Neural-network predictions for possibly hypothetical materials.

We ran ML-r2SCAN on the largely disordered AlBa/amorphous SiO2 interface (remark: a learned potential made the glass; this method failed a lab check) and found that its effective work function (EWF) is 2.79 eV. When the Ru3Hf/amorphous Al2O3 interface is calculated with ML-r2SCAN (remark: a learned potential made the glass; this method failed a lab check), the effective work function (EWF) is 4.24 eV. We ran ML-r2SCAN on Ru3Be on amorphous HfO2 (remark: a learned potential made the glass; this method failed a lab check) and found that its effective work function (EWF) is 4.26 eV. We ran ML-r2SCAN on the Ir3Be/amorphous ZrO2 interface (remark: a learned potential made the glass; this method failed a lab check) and found that its effective work function (EWF) is 4.60 eV. We ran ML-r2SCAN on the Sr3Al/amorphous SiO2 interface (remark: a learned potential made the glass; this method failed a lab check) and found that its effective work function (EWF) is 2.85 eV. When the Tc3C/amorphous HfO2 interface is calculated with ML-r2SCAN (remark: a learned potential made the glass; this method failed a lab check), the effective work function (EWF) is 4.16 eV. When crystalline Nb3YC4 on amorphous Al2O3 with 4.5 O/nm² between them is calculated with ML-r2SCAN (remark: a learned potential made the glass; this method failed a lab check), the effective work function (EWF) is 3.82 eV. We ran ML-r2SCAN on Ba3Au on amorphous ZrO2 with 2 O/nm² between them (remark: a learned potential made the glass; this method failed a lab check) and found that its effective work function (EWF) is 3.48 eV.